Surrogate-model predictions

a Pt3Si(10-1) [C2/m]/RhTe(10-10) [P6_3/mmc] junction was studied in estimated r²SCAN+rVV10, where its work of separation equals 1.87 J/m².

Within estimated r²SCAN+rVV10, a V2GaC(0001) [P6_3/mmc]/AgGaS2(101) [I-42d] junction (remark: this method failed a lab check: work of separation) is found to have a work of separation of 3 J/m².

a ZnS(110) [F-43m]/Sr2B2O5(101) [P2_1/c] junction was studied in estimated r²SCAN+rVV10, where its work of separation equals 0.68 J/m².

Within estimated r²SCAN+rVV10, a CoAl(110) [Pm-3m]/MgAu(111) [Pm-3m] junction is found to have a work of separation of 2.5 J/m².